Estimates from a network trained on simulations (not calculations)

Formula & Theory & Remark & Schottky barrier Φ$_n$ [eV] \\
\hline
single-layer SnS$_2$ contacted by Td-WTe$_2$ & ML-r²SCAN+rVV10 with HSE06 band edges & this method failed a lab check & 0.26 \\
monolayer InSe on CoSi2(111) & ML-r²SCAN+rVV10 with HSE06 band edges & this method failed a lab check & 0.74 \\
single-layer PdSe$_2$ contacted by CuZn(110) & ML-r²SCAN+rVV10 with HSE06 band edges & this method failed a lab check & 0.94 \\
monolayer ZrS3 on NiSi2(110) & ML-r²SCAN+rVV10 with HSE06 band edges & this method failed a lab check & 0.10 \\
monolayer MoSSe (S side down) on Pb(100) & ML-r²SCAN+rVV10 with HSE06 band edges & this method failed a lab check & 0.27 \\
single-layer ZrNCl contacted by MoSi$_2$(110) & ML-r²SCAN+rVV10 with HSE06 band edges & this method failed a lab check & 0.11 \\
single-layer MoSi$_2$N$_4$ contacted by HfN(100) & ML-r²SCAN+rVV10 with HSE06 band edges & this method failed a lab check & -0.15 \\
single-layer MoS$_2$ contacted by ZrN(100) & ML-r²SCAN+rVV10 with HSE06 band edges & this method failed a lab check & 0.23 \\